At the ML-r2SCAN+rVV10 level, Sr4NP2 (I-42d) shows a L* value of 49.5.
According to ML-r2SCAN, HoNb4S8 (#194) has a L* value of 67.0.
According to ML-r2SCAN, Au2Ce3Rh (#12) has a L* value of 78.7.
According to ML-r2SCAN, PdRh2Y (#123) has a L* value of 78.3.
At the ML-r2SCAN level, In3PdRh3Sn3 (#99) shows a L* value of 74.9.
At the ML-r2SCAN level, AuSc3 (#62) shows a L* value of 76.9.
At the ML-r2SCAN level, CuNiSi4 (P4/mmm) shows a L* value of 73.4.
At the ML-r2SCAN level, As3Au4BiHf4Pt4 (#166) shows a L* value of 74.9.
According to ML-r2SCAN+rVV10, ZnLa3Se4 (Pm-3m) has a L* value of 48.0.
According to ML-r2SCAN, Sc5In5As2Rh4 (P63/mmc) has a L* value of 75.5.
According to ML-r2SCAN, ZnPdNiAu (I-4m2) has a L* value of 81.3.
According to ML-r2SCAN, Sr8Mg4As3P (C2/m) has a L* value of 64.6.
According to ML-r2SCAN, Ba2RhPdSi6 (Cmcm) has a L* value of 76.8.
According to ML-r2SCAN, Al5Co15Nb4W24 (#71) has a L* value of 80.3.
According to ML-r2SCAN+rVV10, AlGdPt (#216) has a L* value of 76.7.
According to ML-r2SCAN, Ti8O15 (P2/m) has a L* value of 46.3.